Predictions of a model fitted to DFT

ML-r2SCAN+rVV10 with HSE06 band edges predicts that P-3m1 PtSe2(0001) on F-43m CuCl(110) (remark: this method failed a lab check) has an n-SBH of 1.58 eV.
ML-r2SCAN+rVV10 with HSE06 band edges gives a rhombohedral PtCoO2(01-12)/tetragonal zirconia(001) Schottky contact (remark: this method failed a lab check) an n-SBH of 2.01 eV.
ML-r2SCAN+rVV10 with HSE06 band edges gives an orthorhombic niobium monoboride (010)/tetragonal zirconia(001) Schottky contact, coincidence cell 2 (remark: this method failed a lab check) an n-SBH of 1.24 eV.
ML-r2SCAN+rVV10 with HSE06 band edges gives a tetragonal niobium phosphide (101)/tetragonal InGaP2(100) [zincblende (110)] Schottky contact (remark: this method failed a lab check) an n-SBH of 0.82 eV.
ML-r2SCAN+rVV10 with HSE06 band edges predicts that a hexagonal trititanium aluminide (0001)/tetragonal AlGaAs2(001) [zincblende (100)] Schottky contact (remark: this method failed a lab check) has an n-SBH of 0.93 eV.
ML-r2SCAN+rVV10 with HSE06 band edges gives a tetragonal Ti5Si4(101)/tetragonal Ba2HfS4(001) Schottky contact, coincidence cell 2 (remark: this method failed a lab check) an n-SBH of -0.87 eV.
ML-r2SCAN+rVV10 with HSE06 band edges predicts that Fm-3m Au(111) on P4/nmm LaOBr(001) (remark: this method failed a lab check) has an n-SBH of 2.00 eV.
ML-r2SCAN+rVV10 with HSE06 band edges predicts that a hexagonal Zr5Al3C(10-11)/silicon carbide (110) [F-43m] Schottky contact (remark: this method failed a lab check) has an n-SBH of 0.51 eV.
ML-r2SCAN+rVV10 with HSE06 band edges predicts that P-3m1 Ta2C(0001) on R-3 La4Ti3O12(0001) (remark: this method failed a lab check) has an n-SBH of 0.32 eV.
ML-r2SCAN+rVV10 with HSE06 band edges predicts that a cubic YMg(100)/cubic potassium tantalate (100) Schottky contact (remark: this method failed a lab check) has an n-SBH of -0.13 eV.
ML-r2SCAN+rVV10 with HSE06 band edges predicts that a cubic cobalt monosilicide (100)/cubic rubidium oxide (111) Schottky contact, coincidence cell 3 (remark: this method failed a lab check) has an n-SBH of 2.04 eV.
ML-r2SCAN+rVV10 with HSE06 band edges predicts that a cubic copper(110)/hexagonal calcium monophosphide (10-10) Schottky contact (remark: this method failed a lab check) has an n-SBH of 0.39 eV.